Estimated by a model fitted to DFT

1. Al(111)/BaO-terminated cubic perovskite-type BaTiO₃(001) interface: surrogate r2SCAN+rVV10 (remark: this method failed a lab check: a work of adhesion's change between two substrates) separation work 0.6 J/m2
2. TiAl₃(001) with a W₂B(001) overlayer: surrogate r2SCAN+rVV10 ideal work of separation (W_sep) 5.6 J/m2
3. P6/mmm HfB2(10-11) on P6422 TaSi2(10-10): surrogate r2SCAN+rVV10 ideal work of separation (W_sep) 3.2 J/m2
4. Fm-3m Co2FeAl(110) on P-6m2 TaN(10-11): surrogate r2SCAN+rVV10 ideal work of separation (W_sep) 4.2 J/m2